Neural-network predictions for known or invented materials:

Y4P2S3 [P-3m1, #164] by ML-r2SCAN+rVV10 → hole mass 0.87 m0
ordered Sr1.5Ca0.5Sn0.5Ge0.5 [P21/c, #14] by ML-DFT-r2SCAN → K0 29.2 GPa
Si0.4375Ge0.4375Sn0.125/Si0.6875Ge0.3125 on Si0.25Ge0.75(110) by ML-HSE06 with spin–orbit coupling (remark: this method failed a lab check) → conduction-band offset (second layer minus the first layer) -0.05 eV
Sc3As [P42/n] by ML-DFT-PBEsol → ρ(300 K) 192 uOhm cm
(-111) LaBTa2O8 surface [P-1, #2] by ML-DFT-r2SCAN → surface energy γ 0.82 J m-2
CdAlSbS [Pna21, #33], vacant S site (VS) by an ML model of the study of a defect (r2SCAN+rVV10, against HSE06's band edges) (remark: further charges may be stable) → defect formation enthalpy at mid-gap EF under the growth conditions most favourable to the defect 1.57 eV
Hg3ZrSe2Br6 [P21/c, #14] by ML-DFT-HSE06 → estimated electronic band gap 3.25 eV
Th4Mn3Si6Ru11 [P21/m, #11] by ML-DFT-r2SCAN → ωp 1.85 eV
Sc4Re2O13 [Pn-3m, #224] by ML-DFT-r2SCAN → electron effective mass 2.03 m0
SnMn3Te4 [P-4m2, #115] by ML-DFT-HSE06 → electronic part of the relative permittivity (εel) 8.1
(010) Hf5U4Fe2Ni6P14 surface [Ibam, #72] by ML-DFT-r2SCAN → vacuum work function 4.24 eV
NiOs [Pmma, #51] by ML-DFT-r2SCAN → K0 316 GPa
interface of In0.125Al0.875N with In0.25Al0.5625Ga0.1875N, strained to GaN (0001) by ML-HSE06 with spin–orbit coupling (remark: this method failed a lab check) → valence-band offset (first layer minus the second layer) -0.37 eV
Fr9Na7ZnCd7Se16 [I-4m2, #119], temperature: 300 by ML-r2SCAN+rVV10 → r2SCAN-BTE orientationally averaged lattice thermal conductivity at 300 K in the isotopically pure limit 0.46 W/(m·K)
interface of Ba0.5Sr0.5HfO3 with KTaO3, strained to Ba0.5Sr0.5ZrO3 (001) by an ML model of a dielectric-dependent hybrid with spin–orbit coupling (remark: this method failed a lab check) → conduction-band offset (second layer minus the first layer) -2.03 eV
crystalline TcW on amorphous ZrO2 by ML-DFT-r2SCAN (remark: a learned potential made the glass; this method failed a lab check) → effective work function 4.09 eV
Mg4Pd7As6 [Im-3m, #229] by ML-DFT-r2SCAN → ρ(300 K) 53 uOhm cm
amorphous 55.1SiO2–27.5Al2O3–17.4La2O3 (mol%) by ML-r2SCAN+rVV10 (remark: a learned potential made the glass) → Young's modulus E 86 GPa
KTe4 [P21/c, #14] by ML-DFT-r2SCAN → static dielectric constant κ 24.6
Mn7SiAg2O16 [I4/m, #87] by ML-r2SCAN+U (remark: without LO-TO splitting) → highest Γ-point phonon frequency 782 cm^-1
interface of In0.875Ga0.125As with AlP0.375Sb0.625, strained to InP (001) by ML-HSE06 with spin–orbit coupling (remark: this method failed a lab check) → valence-band offset (first layer minus the second layer) 0.08 eV
BiScTe3 [R3m], (01-12) surface by ML-r2SCAN+rVV10 → surface energy γ 0.50 J m-2
cubic HfO2(110)/monoclinic Cu2GeS3(010) junction by ML-r2SCAN+rVV10 with HSE06 band edges → valence-band offset (film minus the substrate) -3.09 eV
Ba2ZrO4 [I4/mmm, #139], substitutional F impurity at the O site (FO) by ML-DFT-HSE06 (remark: further charges may be stable) → transition level ε(+/0) measured from the VBM 4.67 eV